Approximate values from a learned model for real and hypothetical materials:

glassy MgO-TiO₂ (28 mol% TiO₂, balance MgO) by ML-r2SCAN (remark: a learned potential made the glass) => static dielectric constant 14.7
glassy TiO₂-SiO₂-Al₂O₃-B₂O₃ (32.1 mol% SiO₂, 13.6 mol% Al₂O₃ and 9.9 mol% B₂O₃, balance TiO₂) by ML-r2SCAN (remark: a learned potential made the glass) => static dielectric constant 9.0
glassy Sr₀.₇₇Ga₀.₂₃O₀.₃₂N₀.₅₃ by ML-r2SCAN (remark: a learned potential made the glass) => static dielectric constant 15.7
amorphous Al54Fe31Zr15 oxide by ML-r2SCAN (remark: a learned potential made the glass) => static dielectric constant 12.7
glassy SnO₂-SiO₂-Ga₂O₃ (27.7 mol% SiO₂ and 6.4 mol% Ga₂O₃, balance SnO₂) by ML-r2SCAN (remark: a learned potential made the glass) => static dielectric constant 11.1
glassy SiO₂-Ga₂O₃-GeO₂ (15.8 mol% GeO₂ and 13 mol% Ga₂O₃, balance SiO₂) by ML-r2SCAN (remark: a learned potential made the glass) => static dielectric constant 5.04
amorphous P68Ta32 oxide by ML-r2SCAN (remark: a learned potential made the glass) => static dielectric constant 9.0
amorphous Hf71Al29 oxynitride with 43% N by ML-r2SCAN (remark: a learned potential made the glass) => static dielectric constant 20.1
glassy ZnO-doped TiO₂ (13 mol% ZnO) by ML-r2SCAN (remark: a learned potential made the glass) => static dielectric constant 30.4
glassy Sc₂O₃/CaO-doped TiO₂ (13.6 mol% Sc₂O₃ and 10.2 mol% CaO) by ML-r2SCAN (remark: a learned potential made the glass) => static dielectric constant 26.3
glassy Al₂O₃-La₂O₃-SiO₂ (26.4 mol% La₂O₃ and 11.3 mol% SiO₂, balance Al₂O₃) by ML-r2SCAN (remark: a learned potential made the glass) => static dielectric constant 12.8
glassy In₀.₇₈Ga₀.₁₁Sn₀.₁₁O₁.₅₅₅ by ML-r2SCAN (remark: a learned potential made the glass) => static dielectric constant 15.7
amorphous Si48Ni31Y21 oxide by ML-r2SCAN (remark: a learned potential made the glass) => static dielectric constant 8.8
glassy La₀.₅₈Zr₀.₄₂O₁.₃₅N₀.₂₄ by ML-r2SCAN (remark: a learned potential made the glass) => static dielectric constant 26.0
amorphous Al57La43 oxide by ML-r2SCAN (remark: a learned potential made the glass) => static dielectric constant 15.8
glassy Al₀.₉₁Ge₀.₀₉O₀.₆₂N₀.₆₂ by ML-r2SCAN (remark: a learned potential made the glass) => static dielectric constant 9.8